Surrogate-model predictions for known or invented materials (not simulated directly):

ML-DFT (r2SCAN) run on Ba3ZrO5 (C2, #5), absolute temperature 300 K finished: isotopically pure lattice thermal conductivity = 1.38 W/(m K)
ML-r2SCAN+rVV10 with HSE06 band edges run on I4_1/a SrZnF4(101) on top of Fm-3m MgSe(100) finished: valence offset (film less substrate) = -4.75 eV
ML-TASK run on Sr3Ti2O7 (Fmm2, #42) finished: estimated band gap = 3.17 eV
ML-r2SCAN+rVV10, quasi-harmonic to first order run on NaCaAs (P4/nmm, #129) finished: mean linear thermal expansion at 300 K by r2SCAN = 20.3 10⁻⁶/K